ML-r²SCAN gives the Au impurity in Ti at T = 600 K an intergranular segregation free energy of -0.3 eV.
ML-r²SCAN gives the H impurity in Ti at T = 900 K an intergranular segregation free energy of 0.0 eV.
ML-r²SCAN gives Pt in Al at 400 K an intergranular segregation free energy of -0.6 eV.
ML-r²SCAN predicts that the Mn impurity in Ir at T = 600 K has an intergranular segregation free energy of -0.2 eV.
ML-r²SCAN gives the Nb impurity in Mo at T = 600 K an intergranular segregation free energy of -0.1 eV.
ML-r²SCAN gives the Ir impurity in Au at T = 900 K an intergranular segregation free energy of -0.1 eV.
ML-r²SCAN gives the Hg impurity in Au at T = 800 K an intergranular segregation free energy of -0.3 eV.
ML-r²SCAN predicts that the Fe impurity in W at T = 400 K has an intergranular segregation free energy of -1.0 eV.